Surrogate-model predictions

With ML-predicted HSE06 hybrid DFT, we obtain for As on Te's site next to F on Te's site in zinc-blende CdTe (F-43m) a pairing energy (neutral defects, positive means attraction) of 1.8 eV.

With ML-HSE06 hybrid DFT, we obtain for the chromium–beryllium complex (Cr_i–Be_C) in diamond (carbon) a pairing energy (neutral defects, positive means attraction) of 7.97 eV.

Calculations on interstitial Co next to interstitial Co in diamond cubic Si (Fd-3m) with ML-predicted HSE06 hybrid DFT yield a pairing energy (Co_i (q = 0) + Co_i (q = +1) → (Co_i–Co_i) (q = +1), positive means attraction) of 0.2 eV.

Calculations on the manganese–copper complex (Mn_i–Cu_i) in 2H-molybdenum(IV) sulfide (P63/mmc) with surrogate HSE06 hybrid DFT yield a pairing energy (neutral defects, positive means attraction) of 0.94 eV.

With ML-HSE06 hybrid DFT, we obtain for the sodium–arsenic complex (Na_Ga–As_O) in β-gallia (C2/m) a pairing energy (As_O (q = +5) + Na_Ga (q = -1) → (As_O–Na_Ga) (q = +4), positive means attraction) of 4.79 eV.

With surrogate HSE06 hybrid DFT, we obtain for the oxygen–magnesium complex (O_Si–Mg_Si) in alpha-quartz silicon dioxide (P3221) a pairing energy (Fermi energy at mid-gap, positive means attraction) of 1.66 eV.

Calculations on the vacancy–indium complex (V_O–In_Zr) in ordered Hf0.5Zr0.5O2 (Pc) (ordered alloy) with surrogate HSE06 hybrid DFT yield a pairing energy (Fermi level at the host's own trapped hole's level, positive means attraction) of 0.47 eV.

Calculations on the vacancy–fluorine complex (V_N–F_N) in GaN (gallium(III) nitride) with ML-estimated HSE06 hybrid DFT yield a pairing energy (F_N (q = +2) + V_N (q = +1) → (F_N–V_N) (q = +3), positive means attraction) of -0.69 eV.

Calculations on Ca on Al's site next to Sc on Al's site in alpha-Al2O3 (R-3c) with ML-predicted HSE06 hybrid DFT yield a pairing energy (Fermi energy at mid-gap, positive means attraction) of 0.12 eV.

Calculations on the vacancy–manganese complex (V_Al–Mn_Al) in AlN (aluminium nitride) with surrogate HSE06 hybrid DFT yield a pairing energy (Mn_Al (q = -1) + V_Al (q = -2) → (Mn_Al–V_Al) (q = -3), positive means attraction) of -0.01 eV.

With ML-predicted HSE06 hybrid DFT, we obtain for F on Si's site next to interstitial Ni in 4H-SiC (P63mc) a pairing energy (Fermi energy at mid-gap, positive means attraction) of 1.63 eV.

With surrogate HSE06 hybrid DFT, we obtain for the tin–silver complex (Sn_In–Ag_Zn) in InGaZnO4 (indium gallium zinc oxide) (P2/m) (ordered alloy) a pairing energy (Ag_Zn (q = +1) + Sn_In (q = +1) → (Ag_Zn–Sn_In) (q = +2), positive means attraction) of -0.23 eV.

With ML-estimated HSE06 hybrid DFT, we obtain for the hydrogen–gallium complex (H_i–Ga_Si) in beta-trisilicon tetranitride a pairing energy (neutral defects, positive means attraction) of 4.39 eV.

With surrogate HSE06 hybrid DFT, we obtain for the vacancy–zirconium complex (V_B–Zr_B) in cubic boron monoarsenide (F-43m) a pairing energy (neutral defects, positive means attraction) of 2.46 eV.

Calculations on the fluorine–calcium complex (F_i–Ca_In) in InP (indium(III) phosphide) with surrogate HSE06 hybrid DFT yield a pairing energy (Fermi energy at the valence band edge, positive means attraction) of 0.77 eV.

Calculations on the silicon–iron complex (Si_Hf–Fe_Hf) in monoclinic hafnium dioxide (P21/c) with ML-estimated HSE06 hybrid DFT yield a pairing energy (Fe_Hf (q = -1) + Si_Hf (q = 0) → (Fe_Hf–Si_Hf) (q = -1), positive means attraction) of 0.31 eV.